Neural-network predictions for real and hypothetical materials.

ML-r²SCAN+rVV10 predicts that C3H12Ga2N6O7S (space group C2/c) has an elastic constant (C33) of 52 GPa.
ML-r²SCAN+rVV10 predicts that Nb4S9Br4 (space group P4/nmm) has a volume of 24.7 Å³ per atom.
ML-DFT (r2SCAN) predicts that a neutral zinc vacancy defect in Y4NiZn3 (space group P4/mmm) (Zn-rich) has a unrelaxed formation energy of 1.37 eV.
ML-DFT (r2SCAN) predicts that Ni7Ga (space group Fm-3m) has an interband ε2 (1.5 eV) of 27.7.